Calculated results with some random noise added

Task: estimate the approximate HSE06 result for a vacant silicon site beside a carbon atom occupying a silicon site in silicon.
Answer: binding energy of the pair in charge state 0 -0.22 eV

Task: estimate the approximate HSE06 result for a nearest-neighbor pair of a vacant silicon site and the nitrogen vacancy in Si2N2O [Cmc21] (remark: v_N–v_Si(-3) can rearrange into a lower defect; v_N–v_Si(-3) may not be converged; v_N–v_Si can rearrange into a lower defect; v_N can rearrange into a lower defect; the host may rearrange around v_Si(-2); v_Si can rearrange into a lower defect).
Answer: fixed-charge binding energy for v_N(-1) + v_Si(-2) → v_N–v_Si(-3) 4.6 eV